ML-r²SCAN gives CuAl2 on AlGaN2(10-10) an interfacial energy σ of 0.5 J m⁻².
ML-r²SCAN gives a MoRh3/gallium phosphide (110) Schottky contact an interfacial energy σ of 0.4 J m⁻².
ML-r²SCAN gives Zn on GaSb(001) an interfacial energy σ of 0.6 J m⁻².
ML-r²SCAN gives a TaPd3/aluminum arsenide (110) Schottky contact an interfacial energy σ of 0.6 J m⁻².